Machine-learning estimates, not calculations

surrogate r2SCAN+rVV10 run on P4/mbm V3B2(201) on Fm-3m LaS(100) finished: work of separation = 2.05 J/m²